Q: What does ML-DFT-r2SCAN give for aragonite-type praseodymium borate?
A: The n-type DOS effective mass is 3.0 m0.

Task: estimate the ML-r²SCAN+U result for Co(OH)Cl (No. 186).
Answer: n-type DOS effective mass 20.2 m0

Task: estimate the ML-DFT-r2SCAN result for AlBiSiO$_{5}$ (No. 61).
Answer: n-type DOS effective mass 1.11 m0

Task: estimate the ML-DFT-r2SCAN result for BaCa2ZnS4 (Cmcm).
Answer: n-type DOS effective mass 0.55 m0